Ni29Ga10Sc (P6_3/mmc); ML-r2SCAN meta-GGA; site magnetic moment (max.): 0.44 μ_B
Ag2Cu4Rb3F14 (I4/mmm); ML-r2SCAN meta-GGA; site magnetic moment (max.): 0.70 μ_B
Ru2Ni18Cu8Co17 (P6_3/mmc); ML-r2SCAN meta-GGA; site magnetic moment (max.): 2.07 μ_B
spinel Ni3O4; ML-HSE06 hybrid DFT; site magnetic moment (max.): 1.71 μ_B
CrSc3Sb (P4/mbm); ML-r2SCAN meta-GGA; site magnetic moment (max.): 3.42 μ_B
Ce2BeO5 (Pnma); ML-HSE06 hybrid DFT; site magnetic moment (max.): 0.75 μ_B
Co3Fe8InGeB3 (P-31c); ML-r2SCAN meta-GGA; site magnetic moment (max.): 2.67 μ_B
Ru2YLuC2 (Pmmm); ML-r2SCAN meta-GGA; site magnetic moment (max.): 0.140 μ_B
TiCrCuO4 (C222_1); ML-r2SCAN+U; site magnetic moment (max.): 2.47 μ_B
Au4Co7InTi8 (P-3); ML-r2SCAN meta-GGA; site magnetic moment (max.): 1.40 μ_B
VSnO4 (I4_1/amd); ML-r2SCANh; site magnetic moment (max.): 0.79 μ_B
MoNb3O6 (P-1); ML-r2SCAN meta-GGA; site magnetic moment (max.): 0.98 μ_B
Sr2Mg3V15O33 (P21/c); ML-r2SCAN+U; site magnetic moment (max.): 1.27 μ_B
CrP2O8 (C2/c); ML-r2SCAN meta-GGA; site magnetic moment (max.): 1.52 μ_B
Ca2CuS3 (P-4m2); ML-r2SCAN meta-GGA; site magnetic moment (max.): 0.260 μ_B
Cu2BeV2O8 (P-1); ML-r2SCAN+U; site magnetic moment (max.): 0.71 μ_B